Estimates from a network trained on simulations for materials that may not exist (not first-principles results).

crystal	space group	system	method	remark	result
trigonal ordered Ge<sub>0.25</sub>Si<sub>0.75</sub>O<sub>2</sub>	P3<sub>2</sub>21	F<sub>O</sub>, in the growth that favours it most	ML-r2SCAN with HSE06 band edges	further charges may be stable	formation energy with Fermi level in mid gap 1.33 eV
monoclinic Cu<sub>2</sub>ZnSiTeSe<sub>3</sub>	Cm	Pt<sub>Cu</sub>	an ML model of the study of a defect (r2SCAN, against HSE06's band edges)	further charges may be stable	defect's formation energy in mid-gap, under the growth that favours it 2.61 eV
tetragonal KHF<sub>2</sub>	I4/mcm	H<sub>i</sub>, in the growth that favours it most	ML-r2SCAN with HSE06 band edges	further charges may be stable	formation energy with Fermi level in mid gap 1.47 eV
tetragonal zinc beryllium telluride (Zn<sub>3</sub>BeTe<sub>4</sub>)	I-42m	Te<sub>i</sub>, in the growth that favours it most	ML-r2SCAN+rVV10 with HSE06 band edges	further charges may be stable	formation energy with Fermi level in mid gap 2.82 eV